Rough figures, taken from calculations and perturbed at random

{"compound": "4H-carborundum", "space_group": "P6_3mc", "system": "pair made of Si-site Ti and a C-site vacancy", "method": "approximate HSE06", "pair binding energy for neutral defects (> 0 is attractive) [eV]": 1.43}
{"compound": "monoclinic HfO2", "space_group": "P21/c", "system": "C on O's site next to S on O's site", "method": "approximate HSE06", "remark": "a level of C_O–S_O may be missing", "pair binding energy for (C_O–S_O)^{2-} formed from C_O^{2-} + S_O^{0} (> 0 is attractive) [eV]": 0.64}
{"compound": "hafnon (hafnium orthosilicate)", "system": "pair made of Hf-site La and a Si antisite on the Hf site", "method": "approximate HSE06", "pair binding energy for (La_Hf–Si_Hf)^{-} formed from La_Hf^{-} + Si_Hf^{0} (> 0 is attractive) [eV]": -0.05}
{"compound": "tetragonal strontium titanium oxide", "space_group": "I4/mcm", "system": "pair made of Ti-site Mg and Sr-site Na", "method": "approximate HSE06", "remark": "sensitive to the host's soft mode; the perfect host can distort, which the reference lacks; the host may rearrange around Mg_Ti–Na_Sr(0); the host may rearrange around Mg_Ti(0)", "pair binding energy for neutral defects (> 0 is attractive) [eV]": 0.56}
{"compound": "α-Al2O3", "space_group": "R-3c", "system": "C on Al's site next to Si on Al's site", "method": "approximate HSE06", "pair binding energy for (C_Al–Si_Al)^{0} formed from C_Al^{-} + Si_Al^{+} (> 0 is attractive) [eV]": 1.34}
{"compound": "beta-trisilicon tetranitride", "system": "pair made of Si-site Al and Si-site Hf", "method": "approximate HSE06", "remark": "some electrons of Al_Si–Hf_Si(-3) may be the host's own; some electrons of Hf_Si(-2) may be the host's own", "pair binding energy for (Al_Si–Hf_Si)^{3-} formed from Al_Si^{-} + Hf_Si^{2-} (> 0 is attractive) [eV]": -0.83}
{"compound": "3C-gallium(III) phosphide", "system": "pair made of Ga-site Si and P-site Te", "method": "approximate HSE06", "pair binding energy for (Si_Ga–Te_P)^{2+} formed from Si_Ga^{+} + Te_P^{+} (> 0 is attractive) [eV]": -0.84}
{"compound": "diamond cubic elemental silicon", "system": "pair made of In on a lattice site and the C interstitial", "method": "approximate HSE06", "pair binding energy for EF = Ev + Eg/2 (> 0 is attractive) [eV]": 1.11}
{"compound": "zinc-blende SiGe", "space_group": "F-43m", "system": "P on Ge's site next to P on Ge's site, an ordered alloy", "method": "approximate HSE06", "remark": "P_Ge–P_Ge can rearrange into a lower defect", "pair binding energy for EF = Ev + Eg/2 (> 0 is attractive) [eV]": -0.41}
{"compound": "monoclinic gallia", "system": "pair made of Ga-site Si and Ga-site Zr", "method": "approximate HSE06", "pair binding energy for EF = Ev + Eg/2 (> 0 is attractive) [eV]": -0.09}
{"compound": "InGaZnO4", "space_group": "P2/m", "system": "F on O's site next to Sn on Ga's site, an ordered alloy", "method": "approximate HSE06", "pair binding energy for (F_O–Sn_Ga)^{2+} formed from F_O^{+} + Sn_Ga^{+} (> 0 is attractive) [eV]": -0.95}
{"compound": "ordered Hf0.5Zr0.5O2", "space_group": "Pc", "system": "pair made of Zr-site Al and Hf-site Ta, compositionally ordered alloy", "method": "approximate HSE06", "remark": "the host may rearrange around Al_Zr–Ta_Hf(+2); the host may rearrange around Al_Zr(+1)", "pair binding energy for (Al_Zr–Ta_Hf)^{2+} formed from Al_Zr^{+} + Ta_Hf^{+} (> 0 is attractive) [eV]": 0.04}
{"compound": "α-gallium(III) nitride", "system": "pair made of Ga-site Al and Ga-site Mn", "method": "approximate HSE06", "pair binding energy for n-type limit, EF = Ec (> 0 is attractive) [eV]": 0.11}
{"compound": "w-aluminium nitride", "system": "pair made of Al-site B and Al-site Ge", "method": "approximate HSE06", "pair binding energy for (B_Al–Ge_Al)^{+} formed from B_Al^{0} + Ge_Al^{+} (> 0 is attractive) [eV]": -0.03}
{"compound": "rock-salt magnesia", "system": "pair made of O-site N and Mg-site Na", "method": "approximate HSE06", "pair binding energy for (N_O–Na_Mg)^{-} formed from N_O^{0} + Na_Mg^{-} (> 0 is attractive) [eV]": -0.03}
{"compound": "wurtzite ZnO", "space_group": "P63mc", "system": "Ag on Zn's site next to S on O's site", "method": "approximate HSE06", "pair binding energy for (Ag_Zn–S_O)^{-} formed from Ag_Zn^{-} + S_O^{0} (> 0 is attractive) [eV]": 0.17}
{"compound": "2H-molybdenum(IV) sulfide", "system": "pair made of Mo-site Nb and a Mo-site vacancy", "method": "approximate HSE06", "pair binding energy for (Nb_Mo–V_Mo)^{-} formed from Nb_Mo^{-} + V_Mo^{0} (> 0 is attractive) [eV]": 0.14}
{"compound": "h-boron nitride", "space_group": "P6_3/mmc", "system": "pair made of a B antisite on the N site and a B antisite on the N site", "method": "approximate HSE06", "pair binding energy for (B_N–B_N)^{0} formed from B_N^{0} + B_N^{0} (> 0 is attractive) [eV]": 3.26}
{"compound": "germanium-I", "system": "pair made of As on a lattice site and the F interstitial", "method": "approximate HSE06", "pair binding energy for n-type limit, EF = Ec (> 0 is attractive) [eV]": 0.44}
{"compound": "hexagonal lanthanum(III) oxide", "system": "pair made of La-site Hf and the H interstitial", "method": "approximate HSE06", "remark": "a level of Hf_La–H_i(-2) may be missing", "pair binding energy for n-type limit, EF = Ec (> 0 is attractive) [eV]": 0.07}
{"compound": "zinc-blende gallium(III) antimonide", "system": "pair made of Sb-site Si and Sb-site Te", "method": "approximate HSE06", "pair binding energy for EF = Ev + Eg/2 (> 0 is attractive) [eV]": 0.2}
{"compound": "ZrSiO4", "space_group": "I41/amd", "system": "F on O's site next to La on Zr's site", "method": "approximate HSE06", "pair binding energy for (F_O–La_Zr)^{+} formed from F_O^{+} + La_Zr^{0} (> 0 is attractive) [eV]": 0.4}
{"compound": "2H-tungsten(IV) selenide", "space_group": "P6_3/mmc", "system": "pair made of Se-site Cl and a Se-site vacancy", "method": "approximate HSE06", "pair binding energy for (Cl_Se–V_Se)^{+} formed from Cl_Se^{+} + V_Se^{0} (> 0 is attractive) [eV]": -0.26}
{"compound": "low quartz (silicon dioxide)", "system": "pair made of Si-site Ga and Si-site Ga", "method": "approximate HSE06", "remark": "the host may rearrange around Ga_Si–Ga_Si(+1)", "pair binding energy for (Ga_Si–Ga_Si)^{+} formed from Ga_Si^{0} + Ga_Si^{+} (> 0 is attractive) [eV]": 1.04}
{"compound": "monoclinic zirconium oxide", "space_group": "P2_1/c", "system": "pair made of O-site C and the F interstitial", "method": "approximate HSE06", "remark": "C_O–F_i(0) can rearrange into a lower defect; the host may rearrange around C_O–F_i(0); C_O–F_i can rearrange into a lower defect; the host may rearrange around F_i(0); F_i can rearrange into a lower defect", "pair binding energy for neutral defects (> 0 is attractive) [eV]": 3.79}
{"compound": "wurtzite beryllia", "system": "pair made of a Be-site vacancy and the H interstitial", "method": "approximate HSE06", "pair binding energy for (V_Be–H_i)^{0} formed from V_Be^{-} + H_i^{+} (> 0 is attractive) [eV]": 3.32}
{"compound": "bixbyite In2O3", "space_group": "Ia-3", "system": "C on O's site next to Mo on In's site", "method": "approximate HSE06", "remark": "a level of C_O–Mo_In may be missing", "pair binding energy for (C_O–Mo_In)^{+} formed from C_O^{2+} + Mo_In^{+} + 2 e⁻ (> 0 is attractive) [eV]": 2.29}